crystal  theory  remark  result
a-BiNaOx (Bi:Na = 75:25)  ML-r²SCAN+rVV10  a learned potential made the glass  formation energy E_f -1.32 eV per atom
F-43m ZnTe(110)/I-42m Ag2BaGeS4(100) heterojunction  ML-r²SCAN+rVV10 with HSE06 band edges  -  hole barrier from the film into the substrate 0.16 eV
ErAu/CdS(0001) metal-semiconductor junction  ML-r2SCAN  -  interfacial energy -1.62 J/m²
Na(110) on Li3PO4(010) (lithiophosphate structure)  ML-r²SCAN+rVV10 with HSE06 band edges  -  n-type Schottky barrier 2.73 eV